Predictions of a model fitted to DFT for possibly hypothetical materials.

ML-r2SCAN meta-GGA predicts that the CaHfN$_2$(10-10) surface (P6$_3$mc, hexagonal) has an ionisation energy of 3.24 eV.
ML-r2SCAN meta-GGA predicts that LuCuNiMoPt4 (Imma) has a bulk modulus of 211 GPa.
ML-DFT-LDA predicts that a neutral Cu vacancy in CuTi$_4$V$_3$ (Pmm2, orthorhombic) (copper-rich environment) has a formation enthalpy of 1.80 eV.
ML-r2SCAN meta-GGA predicts that BeInN$_3$Si (Cc, monoclinic) (remark: without LO-TO splitting) has an ω$_{max}$(Γ) of 904 cm-1.
ML-r2SCAN+rVV10 predicts that AgH$_6$C$_2$N$_4$O$_6$ (Pba2, orthorhombic) has a hole mass of 8.4 m_e.
ML-r2SCAN+rVV10 gives AlCaPtSr (R3m, rhombohedral) a formation energy per atom of -0.68 eV/atom.
ML-r2SCAN meta-GGA predicts that BaIr$_4$P$_2$Sb$_2$Te$_8$ (P-1, triclinic) has a hole mass of 0.65 m_e.
ML-r2SCAN meta-GGA gives the CSrTi(20-1) surface (C2/m, monoclinic) a work function φ of 3.14 eV.